Values estimated by a neural network for possibly hypothetical materials:

When the Mg(In) defect in AlInSb2 (R3m, no. 160) is calculated with ML-DD-RSH-CAM (remark: further charges may be stable), the transition level above valence band (0/-1) is 0.02 eV.

When the V(Se) defect in Co2Cr2KRbSe6 (P312, no. 149) is calculated with ML-HSE (remark: further charges may be stable), the transition level above valence band (0/-1) is 1.43 eV.

We ran ML-r2SCAN with HSE06 band edges on the V(Li) defect in BeLiP (P4/nmm, no. 129) (remark: further charges may be stable) and found that its transition level above valence band (0/-1) is 0.00 eV.

We ran ML-DD-RSH-CAM on the V(As) defect in As2Ga2Sr (P63/mmc, no. 194) (remark: further charges may be stable) and found that its transition level above valence band (0/-1) is 0.10 eV.

We ran ML-DD-RSH-CAM on O on S's site in La3ZnAlS7 (P63) (remark: further charges may be stable) and found that its transition level above valence band (0/-1) is 3.52 eV.

We ran ML-r2SCAN with HSE06 band edges on Al on Ge's site in In2Ge2O7 (Fd-3m) (remark: further charges may be stable) and found that its transition level above valence band (0/-1) is 0.94 eV.

We ran ML-HSE on V vacancy in Ag5V2O8 (P1) (remark: further charges may be stable) and found that its transition level above valence band (0/-1) is 0.73 eV.

When the N(Se) defect in MgSe5Zn4 (P3m1, no. 156) is calculated with ML-HSE (remark: further charges may be stable), the transition level above valence band (0/-1) is 0.15 eV.

When Fe on Sm's site in SmBi2O4Br (P4/mmm) is calculated with ML-r2SCAN with HSE06 band edges (remark: further charges may be stable; 4f levels left out), the transition level above valence band (0/-1) is 2.10 eV.

We ran ML-r2SCAN with HSE06 band edges on the V(Si) defect in AgCa2HO9Si3 (P-1, no. 2) (remark: further charges may be stable) and found that its transition level above valence band (0/-1) is 1.46 eV.

We ran ML-r2SCAN with HSE06 band edges on the Nb(W) defect in cubic HfO8W2 (remark: further charges may be stable) and found that its transition level above valence band (0/-1) is 1.48 eV.

When the N(O) defect in CaO2 (C2/c, no. 15) is calculated with ML-r2SCAN with HSE06 band edges (remark: further charges may be stable), the transition level above valence band (0/-1) is 2.94 eV.